ML-r2SCAN gives crystalline MoScN2 in contact with Al2O3 (remark: a learned potential made the glass) a unrelaxed work of separation of 1.46 J/m². ML-r2SCAN gives Cu3Cd in contact with SiO2 (remark: a learned potential made the glass) a unrelaxed work of separation of 0.28 J/m². ML-r2SCAN predicts that largely disordered Al3Cd in contact with HfO2 (remark: a learned potential made the glass) has a unrelaxed work of separation of 1.99 J/m². ML-r2SCAN predicts that Tl3Ru on amorphous HfO2 (remark: a learned potential made the glass) has a unrelaxed work of separation of 0.32 J/m². ML-r2SCAN predicts that Mn3W in contact with SiO2 (remark: a learned potential made the glass) has a unrelaxed work of separation of 1.56 J/m². ML-r2SCAN predicts that Bi3Ta in contact with HfSiO4, with 4.5 O/nm² at the interface (remark: a learned potential made the glass) has a unrelaxed work of separation of 1.20 J/m². ML-r2SCAN predicts that largely disordered CaTi in contact with HfSiO4 (remark: a learned potential made the glass) has a unrelaxed work of separation of 3.40 J/m². ML-r2SCAN predicts that largely disordered Mo3Ru in contact with ZrO2 (remark: a learned potential made the glass) has a unrelaxed work of separation of 3.03 J/m².